Estimates for ideal, clean interfaces

[surrogate r²SCAN+rVV10] I41/amd Sn(101) on P-4m2 CdZnTe2(100) [zincblende (110)] (remark: this method failed a lab check: work of separation): work of separation (WoS) = 0.55 J/m2
[surrogate r²SCAN+rVV10] YRh2(100) on Ni3Sn4(001): work of separation (WoS) = 2.79 J/m2
[surrogate r²SCAN+rVV10] NaBiO3(0001) on NiF2(101): work of separation (WoS) = 0.5 J/m2
[surrogate r²SCAN+rVV10] P-3m1 Sm2O2Se(01-11) on Pm-3m KZnF3(110): work of separation (WoS) = 0.81 J/m2